Estimates for ideal, clean interfaces

MnIr(112) (P4/mmm)/MnSb(101̄0) (P6₃/mmc) stack by ML-predicted r²SCAN+rVV10 -> work of separation 2.67 J m⁻²
PdTe₂(0001) (P3̄m1)/HfW₂(111) (Fd3̄m) stack by ML-predicted r²SCAN+rVV10 -> work of separation 3.06 J m⁻²
HfN(100) (Fm3̄m)/SrCaGe(100) (Pnma) stack by ML-predicted r²SCAN+rVV10 (remark: this method failed a lab check: work of separation) -> work of separation 0.75 J m⁻²
Pm-3m Ti3AlN(100) on Pnnm CaCl2(100) by ML-predicted r²SCAN+rVV10 (remark: this method failed a lab check: work of separation) -> work of separation 0.62 J m⁻²
Cs₂TeCl₆(100) (Fm3̄m)/SiC(111)A (F4̄3m) stack by ML-predicted r²SCAN+rVV10 -> work of separation 0.53 J m⁻²
Gd₂BiO₂(001) (I4/mmm)/FeSn(0001) (P6/mmm) stack by ML-predicted r²SCAN+rVV10 -> work of separation 2.78 J m⁻²
ScPt(110) (Pm3̄m)/BN(0001) (P6₃/mmc) stack by ML-predicted r²SCAN+rVV10 (remark: this method failed a lab check: work of separation) -> work of separation 0.36 J m⁻²
Fm-3m LaMg3(110) on P63/mmc Sr(0001) by ML-predicted r²SCAN+rVV10 -> work of separation 1.18 J m⁻²
Ag(111) (Fm3̄m)/CaAg(111) (Cmcm) stack by ML-predicted r²SCAN+rVV10 -> work of separation 1.78 J m⁻²
Cs(110) (Im3̄m)/LaOBr(001) (P4/nmm) stack by ML-predicted r²SCAN+rVV10 (remark: this method failed a lab check: work of separation) -> work of separation 0.37 J m⁻²
SrNbO₃(100) (Pnma)/Mo₂B(001) (I4/mcm) stack by ML-predicted r²SCAN+rVV10 -> work of separation 2.54 J m⁻²
W(110) on Si-ended RuSi(111) (caesium chloride structure) by ML-predicted r²SCAN+rVV10 (remark: this method has passed no lab check, and failed one on pairs that react) -> work of separation 4.38 J m⁻²
film of Ca(111) on CaWO₄(112) by ML-predicted r²SCAN+rVV10 (remark: this method failed a lab check: a work of adhesion's change between two substrates) -> work of separation 1.21 J m⁻²
NbPd₃(001) (I4/mmm)/TiB(001) (Pnma) stack by ML-predicted r²SCAN+rVV10 -> work of separation 4.62 J m⁻²
Sr₃SnO(110) (Pm3̄m)/Ba₂HfS₄(110) (I4/mmm) stack by ML-predicted r²SCAN+rVV10 (remark: this method failed a lab check: work of separation) -> work of separation 0.86 J m⁻²
Cmcm ScSi(001) on Pm-3n Mo3Ga(110) by ML-predicted r²SCAN+rVV10 -> work of separation 3.61 J m⁻²
Cs₂ZrCl₆(110) (Fm3̄m)/Sr₃P₂O₈(011̄2) (R3̄m) stack by ML-predicted r²SCAN+rVV10 -> work of separation 0.37 J m⁻²
PtSn₂(111) (Fm3̄m)/SrF₂(110) (Fm3̄m) stack by ML-predicted r²SCAN+rVV10 (remark: this method failed a lab check: work of separation) -> work of separation 0.42 J m⁻²
film of Ni(111) on CaO(110) by ML-predicted r²SCAN+rVV10 (remark: this method failed a lab check: a work of adhesion's change between two substrates) -> work of separation 1.71 J m⁻²
Lu₂SiO₅(101̄) (C2/c)/NaBr(110) (Fm3̄m) stack by ML-predicted r²SCAN+rVV10 -> work of separation 0.55 J m⁻²
Cr₅B₃(001) (I4/mcm)/Cs₂PbCl₆(100) (Fm3̄m) stack by ML-predicted r²SCAN+rVV10 (remark: this method failed a lab check: work of separation) -> work of separation 0.82 J m⁻²
TaRu(111) (P4/mmm)/MgSiAs₂(001) (I4̄2d) stack by ML-predicted r²SCAN+rVV10 (remark: this method failed a lab check: work of separation) -> work of separation 3.53 J m⁻²
Tm₂O₃(110) (Ia3̄)/SrMnO₃(110) (Pm3̄m) stack by ML-predicted r²SCAN+rVV10 -> work of separation 1.47 J m⁻²
Pm-3m NbRh3(100) on P6/mmm LaZn5(0001) by ML-predicted r²SCAN+rVV10 -> work of separation 4.24 J m⁻²
C2/c Ta2O5(100) on C2/c SrGa4O7(100) by ML-predicted r²SCAN+rVV10 -> work of separation 1.91 J m⁻²
Fm-3m Au(100) on Fm-3m KH(100) by ML-predicted r²SCAN+rVV10 (remark: this method failed a lab check: work of separation) -> work of separation 0.93 J m⁻²
LaH₂(111) (Fm3̄m)/RuSi(100) (P2₁3) stack by ML-predicted r²SCAN+rVV10 (remark: this method failed a lab check: work of separation) -> work of separation 2.78 J m⁻²
HfIr₃(110) (Pm3̄m)/ThGe(100) (Fm3̄m) stack by ML-predicted r²SCAN+rVV10 -> work of separation 4.15 J m⁻²
Pt₂Si(100) (I4/mmm)/TiSi₂(111) (Fddd) stack by ML-predicted r²SCAN+rVV10 -> work of separation 2.9 J m⁻²
NbN(101̄0) (P6̄m2)/Pt₃Si(111̄) (C2/m) stack by ML-predicted r²SCAN+rVV10 -> work of separation 2.02 J m⁻²
YbIn(110) (Pm3̄m)/HfO₂(001) (P4₂/nmc) stack by ML-predicted r²SCAN+rVV10 (remark: this method failed a lab check: work of separation) -> work of separation 1.51 J m⁻²
GeO₂(100) (P4₂/mnm)/FeBO₃(101̄4) (R3̄c) stack by ML-predicted r²SCAN+rVV10 -> work of separation 0.67 J m⁻²